hexagonal NaBaP (space group P-62m) was studied in ML-r2SCAN+rVV10 and r2SCAN, where its maximum longitudinal piezoelectric strain coefficient equals 2 pC/N.
CdGeAsP (space group I212121) was studied in ML-DFT-r2SCAN, where its maximum longitudinal piezoelectric strain coefficient equals 1 pC/N.
Within ML-DFT-r2SCAN, tetragonal Nb2Ir2InBi (space group I-42d) is found to have a maximum longitudinal piezoelectric strain coefficient of 10 pC/N.
triclinic GaPO2S2 (space group P1) was studied in ML-r2SCAN+rVV10 and r2SCAN, where its maximum longitudinal piezoelectric strain coefficient equals 6 pC/N.